crystal  theory  unrelaxed work of separation [J/m²]
Cu(110) contact to antimonene monolayer  ML-r2SCAN+rVV10  1.31